Approximate values from a learned model for materials that may not exist (not first-principles results):

- film of Al(111) on YAlO3(010): ML-r²SCAN+rVV10 (remark: this method failed a lab check) work of interfacial separation per unit area 1.99 J/m^2
- InAl3Sb4 [P-43m], neutral In vacancy, In-rich: ML-r²SCAN+rVV10 formation energy 3.03 eV
- Y4As2S3 [R-3m]: ML-r²SCAN+rVV10 predicted bandgap energy 0.51 eV
- a-Sr0.6Si0.32Ti0.08O1.278N0.082: an ML model of a learned potential mass density ρ_m 3.92 g/cm^3
- amorphous Si67Hf21Te12 oxynitride with 16% N: ML-r²SCAN with HSE06's shift (remark: a learned potential made the glass; this method failed a lab check) predicted Tauc optical gap 4.31 eV
- double perovskite Ba2CoO6W: ML-r²SCAN elastic shear modulus 68 GPa
- RhPb/ZnSe(001) stack: ML-r²SCAN energy per unit interface area 0.63 J/m^2
- film of WN(10-12) (P-6m2) on GaN(10-10) (P6_3mc): ML-r²SCAN+rVV10 with HSE06 band edges (remark: this method failed a lab check) electron Schottky barrier 1.00 eV